Machine-learning estimates, not calculations

ZrB2 (10-11) [P6/mmm]/TaSe3 (001) [P21/m] interface / surrogate r2SCAN+rVV10 / work of separation: 1.56 J/m2
PaAs2 (001) [P4/nmm]/KCl (100) [Fm-3m] interface / surrogate r2SCAN+rVV10 (remark: this method failed a lab check: work of separation) / work of separation: 0.28 J/m2
MoN (10-10) [P63mc]/AgIn5Se8 (001) [P-42m] interface / surrogate r2SCAN+rVV10 (remark: this method failed a lab check: work of separation) / work of separation: 0.79 J/m2
Imm2 Cu2SnTe3(121) on I4/mmm Sr4P2O(101) / surrogate r2SCAN+rVV10 (remark: this method failed a lab check: work of separation) / work of separation: 1.01 J/m2
P-3m1 TiTe2(0001) on R-3 MgPSe3(0001) / surrogate r2SCAN+rVV10 (remark: this method failed a lab check: work of separation) / work of separation: 0.28 J/m2
ErMg (100) [Pm-3m]/CuAl (001) [C2/m] interface / surrogate r2SCAN+rVV10 / work of separation: 3.16 J/m2
Y2BiO2 (001) [I4/mmm]/BaTiO3 (110) [P4mm] interface / surrogate r2SCAN+rVV10 (remark: this method failed a lab check: work of separation) / work of separation: 1.78 J/m2
Pm-3m Ti3InN(100) on I-42m Cu2CdSiTe4(001) / surrogate r2SCAN+rVV10 (remark: this method failed a lab check: work of separation) / work of separation: 2.23 J/m2